In place of calculations or measurements, all entries below give a machine-learned model's estimate of what the named method would yield. Some random noise has been added.

The table lists the ML-HSE06 pairing energy (isolated neutral defects minus neutral pair, positive if bound) for bulk 2H-MoS2 containing interstitial Ta and Sc at a site normally held by Mo as nearest neighbours as about 2.1 eV.
Applied to the nearest-neighbour pair of Ni occupying one W site and F at a site normally held by Se in WSe2 (P63/mmc), ML-HSE06 gives the neutral-pair binding energy as about 2.2 eV.
The ML-HSE06 data give the binding energy for an interstitial Fe atom paired with the Pd_i defect at nearest-neighbour distance in Si2N2O (Cmc21) (remark: all defects neutral) as 2.1 eV.
The ML-HSE06 result for the neutral complex binding energy of C at a site normally held by Ca and one As atom in place of a host F atom side by side in fluorite CaF2 is 7.3 eV.
With exchange and correlation described by ML-HSE06, the pair binding energy (energy of the isolated neutral defects minus that of the neutral pair) for an adsorbed Ti atom immediately neighbouring an adsorbed Zn atom in monolayer MoS2 is about 1.4 eV.
In the ML-HSE06 description of the Ga monovacancy and Pt at a site normally held by In on neighbouring sites in InGaAs2 (remark: all defects neutral), the defect-pair binding energy is 0.3 eV.
Based on ML-HSE06, the pair binding energy for the nearest-neighbour configuration of an interstitial Al atom and the Cu_i defect in Hf0.5Zr0.5O2 in hafnia's polar orthorhombic form, with Hf and Zr in alternate (001) planes (remark: all defects neutral) is estimated at -0.1 eV.
For Co at a site normally held by Ti directly beside the O monovacancy in anatase TiO2, we find the ML-HSE06 neutral-state binding energy to be 2.72 eV.
Question: For one Au atom in an interstitial position and substitutional As on the Zn site in adjacent positions in the InGaZnO4 (P2/m) lattice (remark: all defects neutral), what is the pair binding energy in ML-HSE06? Answer: about 1.3 eV.
We consider the 1NN complex of Y occupying one Si site with one Li atom in an interstitial position in Si3N4, for which the ML-HSE06 pair stabilization energy (energy saved by combining two neutral defects into a neutral complex) is about 4.7 eV.
ML-HSE06 | Ni on the Cu sublattice immediately neighbouring the Sn-on-Cu substitution in Cu2O (Pn-3m) | pair binding energy (energy of the isolated neutral defects minus that of the neutral pair) | about 1.4 eV
ML-HSE06 neutral-state binding energy for a vacancy on the Te sublattice paired with Hf on the Zn sublattice at nearest-neighbour distance in zinc-blende ZnTe: about 0.6 eV.
Property: neutral-pair binding energy (positive when the pair is more stable than its separate neutral parts); system: Mn at an interstitial site immediately neighbouring Co at an interstitial site in zinc-blende ZnS; ML-HSE06 value: 1.78 eV.
The ML-HSE06 prediction for the pair dissociation energy (energy needed to split the neutral pair into isolated neutral defects) of the 1NN complex of the N_O substitutional defect with one Cu atom in place of a host Si atom in hafnon, HfSiO4 is 1.00 eV.
Question: For a complex of the As_C substitutional defect and substitutional Ge on the Si site at nearest-neighbour separation in SiC (P63mc), what is the neutral-pair binding energy in ML-HSE06? Answer: 1.1 eV.
For the nearest-neighbour configuration of one O atom in an interstitial position and the Mo_i defect in zinc-blende GaP, we find the ML-HSE06 binding energy (neutral pair relative to its separate neutral parts, positive if bound) to be 1.5 eV.
Density functional theory with ML-HSE06 puts the pairing energy (isolated neutral defects minus neutral pair, positive if bound) for 3C-SiC with Au substituting for Si sitting right next to the Te_C substitutional defect at about 2.8 eV.
In the ML-HSE06 description of Mn at a site normally held by Ga and substitutional Ni on the Ga site side by side in zinc-blende GaSb, the binding energy (drop in energy from two distant neutral defects to one neutral pair) is 0.5 eV.
